* GeOS (P2_1/c, #14): ML-r2SCAN+rVV10 mean electron mass 0.48 m_e